crystalline Ag3In in contact with Al2O3 / ML-r²SCAN (remark: a learned potential made the glass; this method failed a lab check) / effective work function (EWF) 4.3 eV
Ga0.56As0.2Se0.24 glass / ML-r2SCAN+rVV10 (remark: a learned potential made the glass) / Young's modulus E 62 GPa
La3HoSe4O16 (P21/c), (011) facet / ML-r²SCAN (remark: 4f levels left out) / valence band maximum below the vacuum level 6.8 eV
Hf0.31Si0.26Zr0.24La0.19O1.905 glass / ML-r2SCAN+rVV10 (remark: a learned potential made the glass) / density (d) 6.1 g/cm3
Ge2As2S7 (P21/c) / ML-r2SCAN and r2SCAN+rVV10 / clamped-ion dielectric permittivity ε(∞) 5.2
SnTiO4 (I41md) / ML-r2SCANh / estimated band gap E_g 3.3 eV
CuTe4Ir (C2/m) / ML-r2SCAN, quasi-harmonic to first order / r²SCAN orientation-averaged coefficient of linear thermal expansion at 300 K 12 ppm/K
CaSi2S5 (Cmce), (110) surface / ML-r2SCAN+rVV10 / valence band maximum below the vacuum level 6.3 eV
Na2Se (P63/mmc) / ML-evGW0 / estimated band gap E_g 3.7 eV
luzonite-type In0.25Ga0.75As, Mg_In / ML-r2SCAN+rVV10 with HSE06 band edges (remark: further charges may be stable) / acceptor level (0/-) above E_v 0.0 eV
Ti3VSb8Pd20 (P-31m), (10-11) facet / ML-r²SCAN / work function 4.5 eV
Zr2InC (P63/mmc) / ML-PBEsol with spin–orbit coupling / intrinsic resistivity at 300 K 15 μΩ-cm
Ba2CrNbO6 (P63/mmc) / ML-r2SCAN+U / G-modulus 92 GPa
In0.8125Ga0.1875As/In0.625Al0.25Ga0.125P interface grown on GaSb(001) / ML-HSE06 with spin–orbit coupling (remark: this method failed a lab check) / conduction-band offset (second layer minus the first layer) 0.7 eV
C4H4AgF4N2NbO (Cmce) / ML-r2SCAN and r2SCAN+rVV10 / clamped-ion dielectric permittivity ε(∞) 3.0
AlN(10-10) with a NbGe2 overlayer / ML-r2SCAN with HSE06 band edges (remark: this method failed a lab check) / n-type SBH 2.4 eV
ErPt2Si (Pnma), (211) facet / ML-r²SCAN / surface energy σ 1.5 J m⁻²
cubic TiRu(100) on ferroelectric orthorhombic ZrO2(110), coincidence cell 2 / ML-r2SCAN+rVV10 with HSE06 band edges (remark: this method failed a lab check) / n-type SBH 1.3 eV
Y3AlO6 (Cmc21), yttrium vacancy migration, ion charge: 3, path: the easiest / ML-HSE06 on a learned potential's paths / diffusion barrier 2.0 eV
NaCdZr2F11 (C2/m) / ML-r2SCAN+U / G-modulus 26 GPa
Nd3La5O12 (Ia-3d) / ML-r²SCAN (remark: without LO-TO splitting) / ω_max(Γ) 582 cm-1
Cs2Rb6Mo4RhO18 (P1) / ML-r²SCAN / static relative permittivity 7
amorphous Hf47Lu42Si11 oxide / ML-r²SCAN (remark: a learned potential made the glass) / static dielectric constant 15
B0.08Se0.12S0.8 glass / ML-r²SCAN (remark: a learned potential made the glass) / static dielectric constant 5.1